Estimated by a model fitted to DFT

ML-predicted r²SCAN+rVV10 gives Ti₈C₅(011̄2) on a Li(110) substrate a work of separation of 1.55 J/m².

ML-predicted r²SCAN+rVV10 predicts that Ga(010) on GeO2(101) (rutile structure) (remark: this method failed a lab check: a work of adhesion's change between two substrates) has a work of separation of 1.74 J/m².

ML-predicted r²SCAN+rVV10 gives Ti₂GaN(101̄1) on a TiSi₂(021) (Cmcm) substrate a work of separation of 2.58 J/m².

ML-predicted r²SCAN+rVV10 gives Ir(111) on Zr-ended ZrB2(0001) (aluminium diboride structure) (remark: this method has passed no lab check, and failed one on pairs that react) a work of separation of 5.92 J/m².

ML-predicted r²SCAN+rVV10 predicts that TbHg(110) on a NiB(010) substrate has a work of separation of 2.82 J/m².

ML-predicted r²SCAN+rVV10 predicts that ZnTe(100) on an YNiSb(100) substrate has a work of separation of 1.42 J/m².

ML-predicted r²SCAN+rVV10 predicts that the Na₂O(111)/Pb(001) interface (remark: this method failed a lab check: a work of adhesion's change between two substrates) has a work of separation of 0.4 J/m².

ML-predicted r²SCAN+rVV10 predicts that P-6m2 TaN(10-10) on P42/mnm MnF2(101) (remark: this method failed a lab check: work of separation) has a work of separation of 1.08 J/m².

ML-predicted r²SCAN+rVV10 gives P63/mcm Zr5Ge3(10-10) on I-42d MgSiAs2(110) (remark: this method failed a lab check: work of separation) a work of separation of 2.46 J/m².

ML-predicted r²SCAN+rVV10 gives MnIr(112) on a PbI₂(0001) [4H polytype] substrate (remark: this method failed a lab check: work of separation) a work of separation of 0.79 J/m².

ML-predicted r²SCAN+rVV10 predicts that CdAs₂O₆(101̄0) on a ferroelectric orthorhombic ZrO₂(100) substrate has a work of separation of 2.63 J/m².

ML-predicted r²SCAN+rVV10 gives Ga(001) on a CsH(100) substrate (remark: this method failed a lab check: work of separation) a work of separation of 0.69 J/m².

ML-predicted r²SCAN+rVV10 gives SrCaGe(100) on a FeSe₂(010) substrate a work of separation of 1.74 J/m².

ML-predicted r²SCAN+rVV10 gives the MgSiN₂(100)/Sn(100) interface (remark: this method failed its lab check) a work of separation of 1.23 J/m².

ML-predicted r²SCAN+rVV10 gives YRh₂(110) on a PdAs₂(110) substrate a work of separation of 3.02 J/m².

ML-predicted r²SCAN+rVV10 predicts that NiSi₂(111) on a CoSi₂(110) substrate has a work of separation of 2.46 J/m².